* Sr₄Ca₄TaCrN₈ (P1): ML-r²SCAN electron band mass 2.60 mₑ
* BiSb(PO₄)₂ (Pm): ML-r²SCAN+rVV10 electron band mass 1.23 mₑ
* KCuZrF7 (Cmcm): ML-r²SCAN electron band mass 14.2 mₑ
* ZrSeF₂ (I4/mmm): ML-r²SCAN+rVV10 electron band mass 0.62 mₑ
* HgH2Cl2 (C2/m): ML-r²SCAN+rVV10 electron band mass 0.58 mₑ
* K3Sr2SbO6 (C2/m): ML-r²SCAN electron band mass 0.44 mₑ
* HgZnAsI (R3̄m): ML-r²SCAN+rVV10 electron band mass 0.153 mₑ
* C₁₁H₁₀INO₂S (P1̄): ML-r²SCAN+rVV10 electron band mass 6.1 mₑ
* SrHCl (P4/nmm): ML-r²SCAN electron band mass 0.54 mₑ
* RbNaPuO₃ (P2₁/m): ML-r²SCAN electron band mass 12.0 mₑ
* Y₆Ga₃Ir₃O₈F₂₀ (R3̄): ML-r²SCAN electron band mass 2.9 mₑ
* BaCoOS (Cmcm): ML-r²SCAN electron band mass 2.27 mₑ
* C₉Li₈O₂S (P2₁): ML-r²SCAN+rVV10 electron band mass 1.63 mₑ
* Rb₂AgSrCl₅ (P1): ML-r²SCAN+rVV10 electron band mass 0.51 mₑ
* BiGaSe (Pnma): ML-r²SCAN+rVV10, without spin-orbit coupling, over all directions electron band mass 0.183 mₑ
* C10H15N3O4 (Pc): ML-r²SCAN+rVV10 electron band mass 7.8 mₑ